| Formula | Space group | Theory | Hole polaron mass [m_e] |
|---|---|---|---|
| O3Tl2Zr | Pnma | ML-r²SCAN | 2.68 |
| Zn2TeSe | P3m1 | ML-r²SCAN+rVV10 and r²SCAN | 0.72 |
| FP3Sr5 | P63cm | ML-r²SCAN+rVV10 and r²SCAN | 0.66 |
| H5C5BrN2 | P21/c | ML-r²SCAN | 6.2 |